Estimates, from a fitted model

For each compound: ML-estimated elastic constant C11 [GPa]; ML-estimated atomic volume [Å³]
Bi0.97Pb0.03 | 66, 33.9
Rb2HgSe2 | 32.4, 36.0
Rb2Cs2CoCl6 | 29.3, 32.6
S0.9Ga0.1 | 27.4, 25.5
Cs3Fe2F7 | 65, 18.77
PbMg0.17Nb0.83O3 | 153, 13.70
W3Ga | 512, 15.29
F2 | 6.3, 15.15
Mn3.77Ga0.23 (I4/mmm, no. 139) | 169, 12.55
SrNaF3 | 106, 14.97
Ge0.8Bi0.2 | 95, 23.2
NbTlO4 (I4_1/a, no. 88) | 222, 12.49
Sc8Te3 | 109, 23.5
NiB2 | 377, 7.75
Os0.93Pt0.07 | 705, 14.11
Mn3.53Sn0.47 | 139, 13.91
Se0.95Te0.05 (Fm-3m, no. 225) | 21.8, 28.0
Be2PtO4 | 358, 9.07
Ru0.7Co0.3O2 | 279, 10.31
Fe0.5Mg0.5 | 117, 16.09
Ge7O3 | 89, 18.63
KNiBr3 | 35.3, 27.5
VZn2 | 186, 14.17
Ce0.92Eu0.08O1.925 | 360, 13.46